These notes report only estimates from a machine-learned model of what the named methods would give, not calculations or measurements. Some random noise has been added.

For a system consisting of Si_Zr-Zn_Zr in HZO (Pc, no. 7, long-range-ordered alloy), the ML-estimated HSE06 pair binding energy (positive = bound) for neutral defects is about 0.8 eV.
With ML-estimated r²SCAN, the work of separation after relaxation for the Co(0001)/A-type sesquioxide-type La$_2$O$_3$(0001) stack with 3/4 ML of N between the layers (remark: not checked against measurements) is 0.90 J/m².
In this work, the relaxed separation work (lower of the values for leaving the impurity on the film or on the substrate) for Nb(110) bonded to orthorhombic perovskite-type LaScO$_3$(010) with 1/3 ML of C in between (remark: this method failed a lab check: a work of adhesion's change between two substrates) at the ML-estimated r2SCAN+rVV10 level is about 2.9 J/m².
The ML-estimated HSE06 functional places the binding energy E_b (> 0 is attractive) for neutral defects for a vacancy of O next to interstitial F in ceria (CeO2) (Fm-3m) at about 4.73 eV.
As for the complex formed by a Ca dopant on a Ge site and a Cu dopant on a Si site in zinc-blende SiGe (ordered alloy structure), the E_bind for neutral pair from neutral constituents (energy cost of separating the pair) with ML-estimated HSE06 comes out at 1.7 eV.
Note on the Pt_i defect placed at the Mg-on-Si(100) interface (remark: an idealized interface): segregation energy per atom (most stable interface position minus a position inside the semiconductor) with ML-estimated r²SCAN is -2.64 eV.
The ML-estimated r²SCAN prediction for the minimum segregation energy (interface minus semiconductor interior, at the most favourable site) of the C_Si substitutional defect in the interfacial region of Os/Si(100) (remark: an idealized interface) is -0.6 eV.
The table lists the ML-estimated r²SCAN relaxed interfacial work of separation for Ag(001) on rutile-type MgF$_2$(110) with 6.1 Cl atoms per square nanometre between them (remark: not checked against measurements) as 0.1 J/m².
